Estimated by a model fitted to DFT

orthorhombic NiGe(001) on cubic CoGa(110) was studied in ML-estimated r2SCAN+rVV10, where its ideal work of separation (W_sep) equals 2.5 J m-2.
cubic SrMg(111) on tetragonal TiAlN2(110) [rock salt (100)] was studied in ML-estimated r2SCAN+rVV10, where its ideal work of separation (W_sep) equals 1 J m-2.
hexagonal LaGa2(0001) on orthorhombic Sr3P4(010) was studied in ML-estimated r2SCAN+rVV10 (remark: this method failed a lab check: work of separation), where its ideal work of separation (W_sep) equals 1.7 J m-2.
cubic DyH2(111) on bcc Nb(110) was studied in ML-estimated r2SCAN+rVV10, where its ideal work of separation (W_sep) equals 2.3 J m-2.
Within ML-estimated r2SCAN+rVV10, orthorhombic BaTiO3(010) on orthorhombic LaInO3(100) is found to have an ideal work of separation (W_sep) of 2.6 J m-2.
1T-PdTe2(0001) on hexagonal Re(0001) was studied in ML-estimated r2SCAN+rVV10, where its ideal work of separation (W_sep) equals 2.3 J m-2.
orthorhombic VB(010) on rock-salt LuN(100) was studied in ML-estimated r2SCAN+rVV10 (remark: this method failed a lab check: work of separation), where its ideal work of separation (W_sep) equals 2.1 J m-2.
Pt(001)/CeO2(110) (fluorite structure) was studied in ML-estimated r2SCAN+rVV10 (remark: this method failed a lab check: a work of adhesion's change between two substrates), where its separation work equals 1.7 J m-2.
Within ML-estimated r2SCAN+rVV10, P4/mmm TiAl(110) on P63mc MoN(10-10) is found to have an ideal work of separation (W_sep) of 4.1 J m-2.
TiSi2(021) (Cmcm) on δ-NbN(100) was studied in ML-estimated r2SCAN+rVV10, where its ideal work of separation (W_sep) equals 1.8 J m-2.
Within ML-estimated r2SCAN+rVV10, orthorhombic ScGe2(021) on tetragonal V3B2(201) is found to have an ideal work of separation (W_sep) of 3.2 J m-2.
bcc Nb(110) on orthorhombic CaH2(100) was studied in ML-estimated r2SCAN+rVV10 (remark: this method failed a lab check: work of separation), where its ideal work of separation (W_sep) equals 1.8 J m-2.
cubic MgAg(100) on cubic PdCu3(100) was studied in ML-estimated r2SCAN+rVV10, where its ideal work of separation (W_sep) equals 2.7 J m-2.
hexagonal Nb2GaC(0001) on kesterite Cu2ZnSnS4(100) was studied in ML-estimated r2SCAN+rVV10 (remark: this method failed a lab check: work of separation), where its ideal work of separation (W_sep) equals 3.2 J m-2.
C15 PrMg2(100) on cubic BaS(100) was studied in ML-estimated r2SCAN+rVV10 (remark: this method failed a lab check: work of separation), where its ideal work of separation (W_sep) equals 0.9 J m-2.
Within ML-estimated r2SCAN+rVV10, P42/mnm MoO2(100) on Fm-3m Pt(110) is found to have an ideal work of separation (W_sep) of 1.7 J m-2.
Within ML-estimated r2SCAN+rVV10, C2/m Ni3Sn4(20-1) on Fm-3m Rh(111) is found to have an ideal work of separation (W_sep) of 3.5 J m-2.
Within ML-estimated r2SCAN+rVV10, cubic RuAl(110) on hexagonal ScB2(10-11) is found to have an ideal work of separation (W_sep) of 4 J m-2.
Within ML-estimated r2SCAN+rVV10, Fm-3m Al(100) on Cmcm NbB(001) is found to have an ideal work of separation (W_sep) of 3.7 J m-2.
Fm-3m Ag(100) on I-42d AgGaS2(103) was studied in ML-estimated r2SCAN+rVV10 (remark: this method failed a lab check: work of separation), where its ideal work of separation (W_sep) equals 1.1 J m-2.
P63/mmc Ru(0001) on Pmc21 InGaN2(110) [wurtzite (10-10)] was studied in ML-estimated r2SCAN+rVV10 (remark: this method failed a lab check: work of separation), where its ideal work of separation (W_sep) equals 2.4 J m-2.
Within ML-estimated r2SCAN+rVV10, orthorhombic SrCaGe(001) on rhombohedral RbSmS2(0001) is found to have an ideal work of separation (W_sep) of 0.7 J m-2.
Within ML-estimated r2SCAN+rVV10, cubic MgPd(111) on rock-salt NdSb(100) is found to have an ideal work of separation (W_sep) of 1.7 J m-2.
Within ML-estimated r2SCAN+rVV10, CsCl-type ThTe(111) on hexagonal Ta3AlC2(0001) is found to have an ideal work of separation (W_sep) of 2.9 J m-2.
Within ML-estimated r2SCAN+rVV10, Fm-3m Co2MnGe(111) on P6222 NbGe2(10-10) is found to have an ideal work of separation (W_sep) of 4.1 J m-2.
Within ML-estimated r2SCAN+rVV10, hexagonal Zr5Si3(10-10) on cubic BaO(100) (remark: this method failed a lab check: work of separation) is found to have an ideal work of separation (W_sep) of 1.7 J m-2.
Within ML-estimated r2SCAN+rVV10, orthorhombic W2C(101) on tetragonal Nb3Si2(100) is found to have an ideal work of separation (W_sep) of 5.2 J m-2.
Within ML-estimated r2SCAN+rVV10, hexagonal NiSb(10-11) on cubic Ge(100) (remark: this method failed a lab check: work of separation) is found to have an ideal work of separation (W_sep) of 2.4 J m-2.
cubic FeCo(110) on hexagonal Mg(10-11) was studied in ML-estimated r2SCAN+rVV10, where its ideal work of separation (W_sep) equals 2.8 J m-2.
Cu3Au(111) on Sr2TiO4(001) (K2NiF4 structure) was studied in ML-estimated r2SCAN+rVV10 (remark: this method failed a lab check: a work of adhesion's change between two substrates), where its separation work equals 0.9 J m-2.
Mg(0001)/Li3PO4(010) (lithiophosphate structure) was studied in ML-estimated r2SCAN+rVV10 (remark: this method failed a lab check: a work of adhesion's change between two substrates), where its separation work equals 0.4 J m-2.
C2/m MgV2O6(001) on R-3m NaRhO2(10-14) was studied in ML-estimated r2SCAN+rVV10, where its ideal work of separation (W_sep) equals 1 J m-2.